Approximate values from a learned model (not calculations)

Ca2CdTeO6 (P21/c) was studied in ML-r²SCAN, where its pressure derivative of the band gap equals 47 meV/GPa.

Ba3ZnTa2O9 (P-3m1) was studied in ML-r²SCAN+U, where its magnetic moment per atom equals 0.000 μ_B/atom.

Cs$_{2}$BeGeTe$_{4}$ (Fddd) was studied in ML-HSE06, where its predicted direct gap E$_{g}$^dir equals 1.51 eV.

Within ML-r²SCAN, CaRh$_{6}$Sb$_{3}$As (P-1) is found to have a single-crystal elastic constant C33 of 216 GPa.